Estimates from a network trained on simulations (not simulated directly):

With ML-r2SCAN+rVV10, we obtain for SrAuBi2 (I4/mmm, No. 139) a formation energy of -0.5 eV/atom.